Estimates, from a fitted model

For each compound: ML-estimated bulk modulus K [GPa]; ML-estimated average atomic volume [Å³/atom]; ML-estimated heat of formation [eV per atom]; ML-estimated Debye temperature θ_D [K]; ML-estimated highest phonon frequency [cm⁻¹]
ytterbium silicide YbSi is 78 21.4 -0.73 289 333
Nb-Ta-Fe compound Nb0.96Ta0.04Fe0.994 is 218 14.36 -0.10 399 302
Mn-W compound Mn5W2 is 194 12.86 0.01 391 326
TbGaO3 (Pnma) is 189 11.17 -3.12 521 678
Ge0.27Sn0.73S is 36.5 23.6 -0.50 229 310
LiNiClO6 is 36.8 11.28 -0.65 385 1127
cerium cobalt antimonide CeCo4Sb12 is 92 22.4 -0.29 298 257
BaH4P2Zn2O10 (C2/m) is 59 10.61 -2.11 400 2640
Fe0.9336Ga0.0094O is 156 10.08 -1.45 450 404
Ni2Mo3C0.4N0.6 is 342 12.12 -0.18 506 618
ScNi3 is 150 12.80 -0.43 415 287
cobalt iron selenide Co0.094Fe0.846Se is 38.4 18.50 -0.37 214 286
Ir-Fe compound Ir0.73Fe0.27 is 288 13.63 -0.07 375 211
CCe is 88 18.91 -0.47 286 655
Sn4Y2N6C is 74 16.49 -0.52 333 1290
SrICl is 30.7 32.1 -2.44 182 187
SrTiF6 is 46.1 13.67 -3.83 341 650
potassium telluride KTe2 is 15.4 37.9 -0.62 141 170
tantalum iron sulfide Ta0.59Fe3S0.41 is 181 12.39 -0.22 370 404
Ga2GeO5 is 135 11.76 -2.16 524 957
Sc-Ru compound Sc3Ru8 (Pnma) is 207 15.42 -0.25 344 295
ordered Sn0.5Ge0.5O2 is 223 10.64 -1.96 614 852
TaCuSeO is 125 14.75 -1.32 249 550
Y-Cd compound Y2Cd is 53 28.2 -0.29 240 144
scandium platinum fluoride Sc0.15Pt0.85F3.4 is 28.1 13.41 -1.72 213 649
Nb2.76In0.539Sb0.24Te4 is 74 25.1 -0.54 213 273
copper nickel oxide Cu1.83Ni0.17O is 118 12.53 -0.64 202 619
Co-Cu compound CoCu4 (P63/mmc) is 149 11.69 0.06 350 274
K(FeBi3)4 (Im-3) is 52 26.5 0.03 151 172
iron oxide Fe4O is 142 11.45 -0.40 308 490
SbS2 is 29.3 23.6 -0.25 218 427
Mg3GeO is 86 15.28 -1.34 545 429